According to ML-HSE06, the CaCN2 (100) surface [#62] (from the bulk band edges) has an ionisation energy of 5.78 eV.

At the ML-r2SCAN+rVV10 level, the Cs2NaInSb2 (010) surface [#64] (from the bulk band edges) shows an ionisation energy of 2.09 eV.

According to ML-HSE06, the BiBr2 (20-1) surface [#12] (from the bulk band edges) has an ionisation energy of 6.46 eV.

According to ML-HSE06, the (110) surface of Ba2P7Cl [P21/m] (from the bulk band edges) has an ionisation energy of 4.80 eV.

At the ML-r2SCAN level, the LiSc2OsO6 (011) surface [#14] (from the bulk band edges) shows an ionisation energy of 4.26 eV.

At the ML-r2SCAN+rVV10 level, the (010) surface of MgZnTe2 [Pmn21] (from the bulk band edges) shows an ionisation energy of 5.77 eV.

At the ML-r2SCAN level, the (010) surface of Cu3Mn2O8 [P-1] (from the bulk band edges) shows an ionisation energy of 6.70 eV.

According to ML-r2SCAN+U, the Pt2MnSeO6 (100) surface [#225] (from the bulk band edges) has an ionisation energy of 5.48 eV.

According to ML-HSE06, the Al2Si2O7 (001) surface [#14] (from the bulk band edges) has an ionisation energy of 10.07 eV.

According to ML-r2SCAN, the Sr2Yb2O5 (010) surface [#46] (from the bulk band edges) has an ionisation energy of 4.49 eV.

At the ML-HSE06 level, the Ca2MgH6 (0001) surface [#164] (from the bulk band edges) shows an ionisation energy of 4.46 eV.

According to ML-r2SCAN, the (010) surface of SrCaPrRuO6 [Pc] (from the bulk band edges) (remark: 4f levels left out) has an ionisation energy of 5.51 eV.